Estimates, from a fitted model

For each compound: ML-estimated index of refraction; ML-estimated Debye temperature [K]; ML-estimated formation enthalpy [eV/atom]; ML-estimated bulk modulus [GPa]; ML-estimated volume per atom [Å³]
CoTl1.88Bi0.12H12S2O14 = 1.63 265 -1.16 26.4 10.98
sodium hexachlorostannate = 1.61 180 -1.59 13.1 26.4
C$_2$HgS$_2$ = 2.32 142 0.27 14.3 20.8
Eu$_4$P$_2$O = 2.82 252 -1.87 58 25.4
CaZn(CN$_2$)$_2$ = 1.82 369 -0.50 67 13.50
hydrogen selenide = 1.84 166 -0.06 7.9 17.22
Pr$_4$NCl$_3$O$_3$ (#186) = 2.08 286 -3.13 78 19.19
K6PS5Cl = 1.76 213 -1.40 19.6 28.8
I4S5 = 2.53 119 0.00 8.9 33.4
NaZn$_4$SbO$_7$ = 1.92 433 -1.80 131 11.35
K$_2$Co$_2$S$_3$O$_{12}$ = 1.59 387 -1.76 41.0 13.20
magnesium zirconate (#167) = 2.00 627 -3.52 159 11.24
INO (Pmmn) = 2.20 133 0.24 10.3 24.8
Cu$_{0.98}$Sr$_{0.02}$As$_2$O$_4$ = 1.90 261 -1.26 30.6 14.83
Tm$_2$Cd$_2$SiO$_7$ = 1.92 387 -2.90 148 12.59
Al2.97H6NdO14P2V0.03 = 1.65 625 -2.48 89 9.07
PbAl6Te10 = 2.88 181 -0.61 24.4 32.2
Fe1.05Mn0.01Ge0.96H5.4Li0.6O6 = 1.69 489 -1.39 66 8.53
AsAuO$_4$ = 1.93 201 -0.82 24.2 15.01
SbTe$_{0.33}$S$_{0.67}$ = 4.48 191 -0.21 36.3 27.5
AsPdO4F (C2/m) = 2.13 329 -1.12 49.9 12.75
InSnF$_7$ = 1.45 288 -2.66 26.1 14.08
RbGaB0.2N0.8P2HO9 = 1.59 390 -2.06 40.9 12.76
arsine = 1.86 185 0.13 5.8 14.81